Pr1 Te3 Tm1 (P21/m, #11) by ML-r2SCAN meta-GGA (remark: 4f levels left out) -> predicted band-gap deformation potential dE_g/d ln V 3.23 eV
AsTeSe2 (C2/c) by ML-r2SCAN+rVV10 -> predicted band-gap deformation potential dE_g/d ln V 3.75 eV